Estimates, from a fitted model

# ML-estimated Young's modulus [gigapascals]; ML-estimated bulk modulus [gigapascals]; ML-estimated volume per atom [Å³]; ML-estimated thermal conductivity [W m⁻¹ K⁻¹]; ML-estimated highest phonon frequency [THz]
YB2C1.9N0.1 244 120 10.23 41.6 42.2
Al-Pd-Pt compound Al5Pd4Pt 168 170 14.23 35.0 10.4
Ta5Nb3CuC9 (tantalum niobium copper carbide) 411 300 11.09 17.9 22.6
Yb0.667Er0.667Gd0.0334Si2Lu0.6337O7 190 150 12.63 4.22 32.0
Ta9Ti8Mo2S (tantalum titanium molybdenum sulfide) 176 160 17.12 8.6 10.9
Ti2Nb3O4N 317 230 11.63 15.7 19.9
Ni3AlC2 (nickel aluminum carbide) 180 180 9.86 19.2 22.7
RuSb3 (ruthenium antimonide) 144 100 23.6 4.72 7.27